Machine-learning estimates, not calculations

Compound & Functional & Remark & Work of separation [J/m²] \\
\hline
Sr₂PdO₃ (001) covered by Nb₃S₄ (112̄0) & estimated r2SCAN+rVV10 & this method failed a lab check: work of separation & 0.48 \\
Rh(111) on Al-ended Ta2AlC(0001) (211 MAX structure) & estimated r2SCAN+rVV10 & this method has passed no lab check, and failed one on pairs that react & 5.15 \\